Within ML-DFT (r2SCAN), Sc₄CaSnN₂ (P6̄m2) is found to have an interband contribution to ε2 at 5 eV of 7.2.
Rb₄TiO₄ (P1̄) was studied in ML-DFT (r2SCAN), where its hole polaron effective mass equals 18 m_e.